## Ge4SeS3 (P-1), S and Se on each other's sites, charge: 0
ML-r²SCAN+rVV10 results
energy to exchange two nearby atoms: -0.05 eV

## Pt2Ga3 (P-3m1), Ga_Pt–Pt_Ga double antisite, charge: 0
ML-r2SCAN results
energy to exchange two nearby atoms: 1.74 eV

## Ac3LaNb4O16 (P2/c), Nb and La on each other's sites, charge: 0
ML-r2SCAN results
energy to exchange two nearby atoms: 3.01 eV

## GdNiPt (P-62m), Ni_Pt–Pt_Ni double antisite, charge: 0
ML-r2SCAN results
energy to exchange two nearby atoms: 0.51 eV

## La5Mg4Sn (P4/mmm), Mg_Sn–Sn_Mg double antisite, charge: 0
ML-r2SCAN results
energy to exchange two nearby atoms: -0.04 eV

## Au2SiTe3 (Cmc21), Au–Te exchange defect, charge: 0
ML-r2SCAN results
energy to exchange two nearby atoms: 1.54 eV

## KLuP2O7 (P21/c), P_K–K_P double antisite, charge: 0
ML-r2SCAN results
energy to exchange two nearby atoms: 6.57 eV

## Fe3V2O8 (P21/c), paired Fe-on-V and V-on-Fe antisites, charge: 0
ML-r2SCAN results
energy to exchange two nearby atoms: 1.42 eV

## LaZnSn (P63/mmc), Sn and Zn on each other's sites, charge: 0
ML-r2SCAN results
energy to exchange two nearby atoms: 1.08 eV

## Y2Fe9Al8 (R-3m), Al_Y–Y_Al double antisite, charge: 0
ML-r2SCAN results
energy to exchange two nearby atoms: 1.78 eV

## La6WO12 (R-3), La_W–W_La double antisite, charge: 0
ML-r2SCAN results
energy to exchange two nearby atoms: 1.71 eV

## Sn2S3 (Pnma), S_Sn–Sn_S double antisite, charge: 0
ML-r²SCAN+rVV10 results
energy to exchange two nearby atoms: 3.06 eV

## Zr2Cr7Te18 (I41/a), Zr_Te–Te_Zr double antisite, charge: 0
ML-r²SCAN+rVV10 results
energy to exchange two nearby atoms: 2.44 eV

## Ba2SiSe4 (Pnma), Si_Ba–Ba_Si double antisite, charge: 0
ML-r²SCAN+rVV10 results
energy to exchange two nearby atoms: 4.23 eV

## GaTi7N8 (Fm-3m), Ga_N–N_Ga double antisite, charge: 0
ML-r2SCAN results
energy to exchange two nearby atoms: 7.28 eV

## BiSbO4 (P-1), Bi_Sb–Sb_Bi double antisite, charge: 0
ML-r2SCAN results
energy to exchange two nearby atoms: 2.16 eV

## Ba2CaLa2Cu (Cmcm), Cu_Ca–Ca_Cu double antisite, charge: 0
ML-r2SCAN results
energy to exchange two nearby atoms: 0.96 eV

## L12 VPd3, paired Pd-on-V and V-on-Pd antisites, charge: 0
ML-r2SCAN results
energy to exchange two nearby atoms: 0.29 eV

## Y6WO12 (C2/c), Y_W–W_Y double antisite, charge: 0
ML-r2SCAN results
energy to exchange two nearby atoms: 1.72 eV

## MgP2 (C2/c), Mg_P–P_Mg double antisite, charge: 0
ML-r2SCAN results
energy to exchange two nearby atoms: 3.04 eV

## HfSiSe (P4/nmm), Hf_Si–Si_Hf double antisite, charge: 0
ML-r2SCAN results
energy to exchange two nearby atoms: 4.82 eV

## SrSbF7 (P21/m), Sb_Sr–Sr_Sb double antisite, charge: 0
ML-r2SCAN results
energy to exchange two nearby atoms: 4.60 eV

## HfMn2Nb31O26 (P4/m), Nb_Mn–Mn_Nb double antisite, charge: 0
ML-r2SCAN results
energy to exchange two nearby atoms: 0.58 eV

## MgPt2B (P6222), B_Pt–Pt_B double antisite, charge: 0
ML-r2SCAN results
energy to exchange two nearby atoms: 3.17 eV